ML-r²SCAN predicts that the Au_Nb–Nb_Au double antisite in NbNi$_{4}$Au in F$\bar{4}$3m (charge: 0) has an energy cost of swapping two nearby atoms of 1.2 eV.
ML-HSE06 + spin-orbit coupling gives the Zn$_{0.6875}$Mg$_{0.3125}$O/Ga$_{0.4375}$Al$_{0.5625}$N interface, coherently strained to (0001)-oriented Al$_{0.5}$Ga$_{0.5}$N (remark: this method failed a lab check) a hole barrier from Mg$_{0.3125}$Zn$_{0.6875}$O into Al$_{0.5625}$Ga$_{0.4375}$N of 0.3 eV.
ML-r²SCAN gives a neutral Ni vacancy in skutterudite-type nickel triphosphide (Ni-rich) an energy of formation of 2.3 eV.
ML-HSE06 + spin-orbit coupling predicts that the Al$_{0.125}$In$_{0.875}$As/Hg$_{0.3125}$Zn$_{0.6875}$Se$_{0.1875}$Te$_{0.8125}$ interface, coherently strained to (001)-oriented In$_{0.25}$Al$_{0.75}$Sb (remark: this method failed a lab check) has an electron barrier from In$_{0.875}$Al$_{0.125}$As into Hg$_{0.3125}$Zn$_{0.6875}$Se$_{0.1875}$Te$_{0.8125}$ of 0.6 eV.
an ML model of a dielectric-dependent hybrid + spin-orbit coupling predicts that β-Al0.5Ga1.5O3/β-Al0.5In0.25Ga1.25O3 on β-Al0.25In0.25Ga1.5O3(010) (remark: this method failed a lab check) has a hole barrier from β-Al$_{0.5}$Ga$_{1.5}$O$_{3}$ into β-Al$_{0.5}$In$_{0.25}$Ga$_{1.25}$O$_{3}$ of 0.0 eV.
ML-HSE predicts that Y$_{2}$NiGeO$_{6}$ in P2$_{1}$/c has an ε(0) of 16.
ML-r²SCAN with HSE06 band edges gives F at the S position in AcPS in Pnma (in the growth that favours it most) (remark: further charges may be stable) a defect formation enthalpy with the Fermi energy at midgap of 0.5 eV.
ML-r²SCAN+rVV10 gives ML PdS$_{2}$ contacted by RhTe$_{2}$ an unrelaxed separation energy per unit area of 0.3 J/m2.
ML-HSE predicts that AlCr$_{2}$Fe$_{2}$CoO$_{8}$ in P2$_{1}$ has a high-frequency dielectric constant ε$_{∞}$ of 4.6.
ML-r²SCAN predicts that Ru and Sb on each other's sites in ZnSb4Ru3 in R-3m (charge: 0) has an energy cost of swapping two nearby atoms of 3.1 eV.
ML-HSE gives B at the O position in ordered Mg$_{0.5}$Zn$_{0.5}$O in R$\bar{3}$m (remark: further charges may be stable) an E(+/0) - E$_{VBM}$ of 2.5 eV.
ML-r²SCAN+rVV10 predicts that ML PbI$_{2}$ contacted by Ag (110) has an unrelaxed separation energy per unit area of 0.4 J/m2.